{"formula": "monoclinic PtS2O7", "sg": "P21/c", "xc": "ML-r²SCAN", "largest phonon DOS gap [cm⁻¹]": 184}
{"formula": "triclinic Sc4GaSiNiGe2Pd", "sg": "P1", "xc": "ML-r²SCAN", "ε_2^inter(3 eV)": 14.7}